Machine-learning estimates for possibly hypothetical materials (not calculations)

Ga3Co8Cu (P-62m), vacancy-mediated Co self-diffusion, path: the easiest by ML-r²SCAN on a learned potential's paths -> activation barrier for hopping 1.1 eV